Q: What does ML-r2SCAN with HSE06 band edges give for Cl on Se's site in LiErSe2 (R-3m) (remark: further charges may be stable; 4f levels left out)?
A: The (+/0) charge transition level above the VBM is 2.40 eV.